Estimated by a model fitted to DFT

ML-predicted r2SCAN+rVV10 gives Fm-3m HoTe(100) on Pnma BaH2(001) (remark: this method failed a lab check: work of separation) a work per unit area to separate the interface into two free surfaces of 0.73 J/m2.
ML-predicted r2SCAN+rVV10 predicts that Fd-3m Ge(111) on P-3m1 Pd3P2S8(0001) has a work per unit area to separate the interface into two free surfaces of 0.39 J/m2.
ML-predicted r2SCAN+rVV10 predicts that R-3c LaCuO3(11-20) on Fm-3m PtIn2(110) has a work per unit area to separate the interface into two free surfaces of 2.01 J/m2.
ML-predicted r2SCAN+rVV10 predicts that Cmcm Pd3Te2(010) on Pm-3m CoGa(110) has a work per unit area to separate the interface into two free surfaces of 2.22 J/m2.
ML-predicted r2SCAN+rVV10 predicts that monoclinic ZnV2O6(001)/cubic K2Pt(111) has a work per unit area to separate the interface into two free surfaces of 1 J/m2.
ML-predicted r2SCAN+rVV10 gives tetragonal MoO2(001)/rhombohedral SbI3(01-12) (remark: this method failed a lab check: work of separation) a work per unit area to separate the interface into two free surfaces of 0.73 J/m2.
ML-predicted r2SCAN+rVV10 gives the Os(0001)/scheelite-type BaWO4(101) interface (remark: this method failed a lab check: a work of adhesion's change between two substrates) a reversible work per unit area to separate the interface into two free surfaces of 0.64 J/m2.
ML-predicted r2SCAN+rVV10 predicts that Ni(111) on NbO(110) (niobium monoxide structure) (remark: this method has passed no lab check, and failed one on pairs that react) has a reversible work per unit area to separate the interface into two free surfaces of 3.33 J/m2.
ML-predicted r2SCAN+rVV10 predicts that cubic TiN(100)/monoclinic In2Ge2O7(110) (remark: this method failed a lab check: work of separation) has a work per unit area to separate the interface into two free surfaces of 1.82 J/m2.
ML-predicted r2SCAN+rVV10 gives tetragonal Ta5Si3(110)/tetragonal Ta5Ge3(110) a work per unit area to separate the interface into two free surfaces of 6.05 J/m2.
ML-predicted r2SCAN+rVV10 predicts that trigonal BaMg2Sb2(0001)/hexagonal CdSe(10-10) has a work per unit area to separate the interface into two free surfaces of 0.67 J/m2.
ML-predicted r2SCAN+rVV10 predicts that P63mc BeO(10-10) on I4/mmm K2MgH4(001) has a work per unit area to separate the interface into two free surfaces of 0.32 J/m2.